Rb6Co2CuAs3O12 in P1, (-111) surface by ML-DFT (r2SCAN) => E<sub>vac</sub> − E<sub>VBM</sub> 3.08 eV
BeF<sub>2</sub>(10-10)/Li<sub>2</sub>ZrF<sub>6</sub>(10-10) stack by ML-r2SCAN+rVV10 with HSE06 band edges => valence band offset of BeF<sub>2</sub> with respect to Li<sub>2</sub>ZrF<sub>6</sub> -0.23 eV